{"compound": "WNbNa₅Se₈", "space_group": "P4̄, #81", "method": "ML-r²SCAN+rVV10", "modulus of elasticity in shear [GPa]": 6.9}
{"compound": "Mo₂Ag₃Cu₃O₁₂", "space_group": "P1̄, #2", "method": "ML-r²SCAN+U", "modulus of elasticity in shear [GPa]": 22.3}
{"compound": "Sn₂Ga₁₇Zn₃Ba₁₃", "space_group": "Cm, #8", "method": "ML-r²SCAN+rVV10", "modulus of elasticity in shear [GPa]": 23.9}
{"compound": "CuRh₅La₈", "space_group": "I4̄, #82", "method": "ML-r2SCAN meta-GGA", "modulus of elasticity in shear [GPa]": 14.8}
{"compound": "Ca6AlBi9Sb5", "space_group": "P-62m", "method": "ML-r²SCAN+rVV10", "modulus of elasticity in shear [GPa]": 13.5}
{"compound": "Y6BiP2Te3", "space_group": "C2/m", "method": "ML-r²SCAN+rVV10", "modulus of elasticity in shear [GPa]": 45.9}
{"compound": "Ni₃PdSi₂As₁₀", "space_group": "P1̄, #2", "method": "ML-r2SCAN meta-GGA", "modulus of elasticity in shear [GPa]": 64}
{"compound": "Ru5RhSi4", "space_group": "P4/mmm", "method": "ML-r2SCAN meta-GGA", "modulus of elasticity in shear [GPa]": 113}
{"compound": "Sr₁₂Ge₆Al", "space_group": "Im3̄, #204", "method": "ML-r2SCAN meta-GGA", "modulus of elasticity in shear [GPa]": 16.8}
{"compound": "AgH₂C₁₀O₈Si₄", "space_group": "P1̄, #2", "method": "ML-r2SCAN meta-GGA", "modulus of elasticity in shear [GPa]": 11.0}
{"compound": "Mo₄Sc₂Fe₂CuMg₃O₁₆", "space_group": "P2/m, #10", "method": "ML-r²SCAN+U", "modulus of elasticity in shear [GPa]": 61}
{"compound": "InTi₃NdI₂O₈", "space_group": "Pbcn, #60", "method": "ML-r2SCAN meta-GGA", "modulus of elasticity in shear [GPa]": 34.3}